A fitted model's guesses for known or invented materials (not simulated directly).

Compound  Method  Remark  φ_Bn [eV]
Zr on AlGaSb2(001)  ML-r2SCAN with HSE06 band edges  this method failed a lab check  0.4
TiNi2Ga on Si(111)  ML-r2SCAN with HSE06 band edges  this method failed a lab check  0.4
GaN(10-10) contacted by ScPt  ML-r2SCAN with HSE06 band edges  this method failed a lab check  0.8
c-BN(110) contacted by YSe  ML-r2SCAN with HSE06 band edges  this method failed a lab check  2.1